Estimated by a model fitted to DFT

hexagonal Re(10-11) with a trigonal Ti2O(01-11) overlayer | ML-estimated r²SCAN+rVV10 | work of separation per unit area 4.46 J/m^2
ε-GaSe(0001) with a trigonal Co2AlSi2(01-11) overlayer | ML-estimated r²SCAN+rVV10 (remark: this method failed a lab check: work of separation) | work of separation per unit area 0.38 J/m^2
orthorhombic IrSi(010) with a CsCl-type YbPd(111) overlayer | ML-estimated r²SCAN+rVV10 | work of separation per unit area 3.26 J/m^2
trigonal BaZnO2(0001) with a hexagonal perovskite Ba5Ta4O15(0001) overlayer | ML-estimated r²SCAN+rVV10 | work of separation per unit area 1.22 J/m^2
I4/mcm Cr5B3(001) on Fm-3m HgF2(110) | ML-estimated r²SCAN+rVV10 (remark: this method failed a lab check: work of separation) | work of separation per unit area 4.37 J/m^2
L12 ThRh3(100) with a cubic TiW(100) [bcc (100)] overlayer | ML-estimated r²SCAN+rVV10 | work of separation per unit area 5.98 J/m^2
Heusler Co2MnSn(100) with a bcc Cs(100) overlayer | ML-estimated r²SCAN+rVV10 | work of separation per unit area 1.05 J/m^2
V(110) on N-ended Ti3AlN(111) (antiperovskite structure) | ML-estimated r²SCAN+rVV10 (remark: this method has passed no lab check, and failed one on pairs that react) | interface separation energy 5.06 J/m^2